# Values estimated by a neural network for real and hypothetical materials (not simulated directly)

Crystal & Space group & Theory & Estimated band gap [eV] \\
\hline
Sc₇Nb₄Cu₂₁GeC₂₃ & C2/m, monoclinic & ML-HSE06 & 0.0 \\
ZnFeO₂ & Fdd2, orthorhombic & ML-HSE06 & 1.2 \\